Estimates, from a fitted model

For each compound: ML-estimated electron affinity [electron-volts]; ML-estimated Young's modulus [GPa]; ML-estimated band gap [eV]
Yb2GaP3 is 3.8 96 1.05
SrK2SnS4 is 2.6 33.5 3.19
Cl3CuH6NO is 4.2 25.0 2.98
ZnPbC2 is 3.8 85 1.47
BaCSOCl is 2.2 32.7 4.32
Cs2AgBi0.37Sb0.63Br6 is 3.8 23.1 2.14
Ca2NCl (calcium nitride chloride) is 1.7 107 3.05
P-3m1 Cs0.81Te0.6Se1.4 is 2.7 21.5 1.51
Sr3GeSe5 is 3.0 50.0 2.24
RbSnBr3 (rubidium tin tribromide) is 3.3 20.2 2.20
Cs3Ge6As5 is 2.6 39.6 1.07
RbGdI4 is 2.9 16.0 3.56
In1.92Y0.08O3 is 4.3 167 3.62
Pbcm GaC2H6TeCl3 is 3.0 12.3 3.28
Fm-3m CsNa2As is 1.4 22.1 0.77
CH6NZrI3 is 3.8 18.7 1.64
InAs0.997N0.003 is 4.5 71 0.34
CaCu2GeSe4 is 3.8 54 1.82
Al2Cs2F14Se is 3.4 29.6 6.07
SrCd2As1.2P0.8 is 3.1 82 0.95
SrZn4Cd2Se6S is 3.8 59 2.36
Pm-3m SnH5CN2Cl3 is 3.4 15.4 3.43
Pb0.8Cd0.2F2 is 2.3 62 5.41
Li5As3Se7 is 3.8 36.4 1.53